We used a machine-learned model to estimate what the named method would give for every value below; these are not calculations or measurements. Some random noise has been added.

Result for germanium with a substitutional Mg atom sitting right next to the Fe-on-Ge substitution, estimated HSE06 level, neutral binding energy (referenced to the two isolated neutral defects, positive if pairing is favoured): 0.77 eV.
Entry for Zn substituting for Ge at the junction of Cr and Ge(001) (remark: an idealized interface): estimated r2SCAN interfacial segregation energy (energy at the preferred interface site, taking the semiconductor interior as zero) = -0.98 eV.
Applied to Ag(111) in contact with Ti5Si3(10-10) (Mn5Si3 structure) across an interface containing an amount of N equivalent to 2/3 ML (remark: not checked against measurements), estimated r2SCAN gives the relaxed work of adhesion as 1.1 J/m².
Based on estimated r2SCAN, the dopant segregation energy (positive if the dopant prefers the semiconductor interior to every interface site) for the Be_Si substitutional defect at an interface site in the Mg (hcp)/SiGe(110) stack (remark: an idealized interface) is estimated at about -0.92 eV.
For the C interstitial next to an interstitial Al atom in θ-Al2O3, the complex binding energy (sum of the two neutral formation energies minus that of the neutral pair) expected from estimated HSE06 is 4.3 eV.
Here the relaxed separation energy per unit area for the Ag(111)-on-RuO2(101) (rutile structure) interface carrying B at 13.4 atoms per nm² (remark: not checked against measurements) is given by estimated r2SCAN as about 0.64 J/m2.
Our estimated HSE06 estimate of the interstitial-to-cluster binding energy for a cluster of one Mg substituted next to a vacancy in germanium after capturing an interstitial Ti atom (remark: all defects neutral) is about 2.6 eV.
The estimated HSE06 overall cluster binding energy (all species neutral, positive when more stable than the fully separated parts) for a monovacancy with three Ga and one P substituted in its first shell in Ge is 2.72 eV.
In the estimated r2SCAN description of an interface between amorphous Ca0.8Ge0.2O1.2 and SiGe(001) containing a single W interstitial (remark: an idealized interface; a learned potential made the glass), the best-site segregation energy (interface minus semiconductor interior) is -0.15 eV.
The estimated HSE06 result for the defect binding energy (pair and separate parts all uncharged, positive means bound) of the nearest-neighbour configuration of an adsorbed Ag atom and one Co atom adsorbed on the sheet in monolayer WSe2 is 1.6 eV.
Property: film-substrate work of separation (including relaxation, with the impurity remaining on the surface where it is more stable); system: the Rh(001)-on-SiO2(0001) (quartz structure) interface carrying 7.8 atoms of N per square nanometre (remark: not checked against measurements); estimated r2SCAN value: 0.09 J/m2.
Method: estimated HSE06; property: trap binding energy (last interstitial only, all species neutral, positive if trapped); structure: Ge (Fd-3m) containing one Ru atom in an interstitial position attached to a vacancy whose nearest neighbours include two Mg; value: 2.47 eV.
The estimated r2SCAN+rVV10 result for the relaxed adhesion energy (work per area to split the interface, minimized over which surface keeps the impurity) of Pb(001) on LiNbO3(11-20) (lithium niobate structure) with 0.43 ML of Cl where the two meet (remark: this method failed a lab check: a work of adhesion's change between two substrates) is 0.5 J/m².
The estimated HSE06 association energy (energy released on pairing, with all species neutral) for the 1NN complex of interstitial Ag with an interstitial Co atom in SiC (P63mc) is 2.0 eV.
Estimated r2SCAN puts the bulk-to-interface transfer energy (dopant energy at the best interface site minus that in the semiconductor) for interstitial Al where YRh2 meets Si(001) (remark: an idealized interface) at -3.3 eV.
For reference, the estimated r2SCAN work of separation for an overlayer of Os(0001) on rutile-type TiO2(100) with 1.3e15 atoms/cm² of C at the buried interface (remark: not checked against measurements) is about 0.68 J/m2.
Estimated r2SCAN predicts the segregation energy (best interface site versus semiconductor bulk, negative values favour pile-up) for the F_i defect at the junction of V3Ge and Si(110) (remark: an idealized interface) to be -1.4 eV.
For the interfacial dopant segregation energy for interstitial Ta where NbNi3 meets Si(001) (remark: an idealized interface), the estimated r2SCAN value is -2.63 eV.
